Estimated by a model fitted to DFT

With estimated HSE06, we obtain for Nb migration by the vacancy mechanism in BAs (F-43m) (zinc-blende, on B's site, paired with a vacancy of B, charge 0) a migration barrier of 4.02 eV. Calculations on iron at the zinc position complexed with oxygen at the sulfur position (FeZn–OS) in zinc-blende ZnS (F-43m) with estimated HSE06 yield a binding energy for (Fe_Zn-O_S)• from Fe_Zn• + O_S× (> 0 is attractive) of 0.24 eV. With ML-HSE06, we obtain for carbon at the oxygen position complexed with molybdenum at the hafnium position (CO–MoHf) in monoclinic hafnium oxide a binding energy for neutral defects (> 0 is attractive) of 3 eV. Calculations on In on B's site next to interstitial Fe in h-BN (P63/mmc) with estimated HSE06 yield a binding energy for Fermi energy at the valence band edge (> 0 is attractive) of 0.55 eV. Calculations on interstitial C next to interstitial Ni in wurtzite GaN (P63mc) with surrogate HSE06 (remark: shallow levels aren't counted) yield a transition level ε(+3/+2) measured from the VBM of 0.06 eV. With surrogate HSE06, we obtain for C on O's site next to S on O's site in bixbyite In2O3 (Ia-3) (remark: shallow levels aren't counted) a transition level ε(+6/+4) measured from the VBM of 1.19 eV. With ML-estimated HSE06, we obtain for manganese at the gallium position complexed with zinc at the gallium position (MnGa–ZnGa) in zinc-blende gallium arsenide (F-43m) a binding energy for neutral defects (> 0 is attractive) of 0.42 eV. Calculations on diffusion of interstitial sulfur in zinc-blende aluminum arsenide (q=0) with ML-HSE06 yield a migration barrier of 1.15 eV. With surrogate HSE06, we obtain for Ag on Al's site next to Ta on Al's site in wurtzite AlN (P63mc) a binding energy for (Ag_Al-Ta_Al)• from Ag_Al′ + Ta_Al•• (> 0 is attractive) of 1.27 eV. Calculations on diffusion of interstitial nitrogen in 4H-silicon carbide (q=+1) with ML-predicted r2SCAN yield a migration barrier of 2.56 eV. With ML-HSE06, we obtain for antisite silicon on the nitrogen sublattice complexed with tantalum at the silicon position (SiN–TaSi) in beta-silicon nitride (P6_3/m) a binding energy for (Si_N-Ta_Si)•••• from Si_N•• + Ta_Si• + h⁺ (> 0 is attractive) of 1.02 eV. Calculations on Sr on Y's site next to interstitial Fe in cubic Y2O3 (Ia-3) with ML-predicted HSE06 yield a binding energy for (Sr_Y-Fe_i)• from Sr_Y′ + Fe_i•• (> 0 is attractive) of 0.8 eV. With ML-HSE06, we obtain for S on C's site next to interstitial O in C (Fd-3m) a binding energy for (S_C-O_i)′ from S_C• + O_i′′ (> 0 is attractive) of 4.49 eV. With estimated HSE06, we obtain for carbon at the oxygen position complexed with cadmium at the copper position (CO–CdCu) in cuprite cuprous oxide a binding energy for neutral defects (> 0 is attractive) of 1.81 eV. With ML-predicted r2SCAN, we obtain for Mn migration by the vacancy mechanism in NiSi2 (Fm-3m) (fluorite-type, on Si's site, paired with a vacancy of Si) a migration barrier of 1.82 eV. Calculations on calcium at the zirconium position complexed with phosphorus at the silicon position (CaZr–PSi) in zircon (ZrSiO4) with surrogate HSE06 (remark: shallow levels aren't counted) yield a transition level ε(+2/+1) measured from the VBM of 0.01 eV.